Estimates for ideal, clean interfaces

rhodium silicide (110) (FeSi structure) with a cerium(001) overlayer; ML-r2SCAN+rVV10 (remark: this method has passed no lab check, and failed one on pairs that react); work of separation (WoS): 3.09 J m-2
TmNiSb(100)/calcium telluride (100); ML-r2SCAN+rVV10; work of interfacial separation: 1.45 J m-2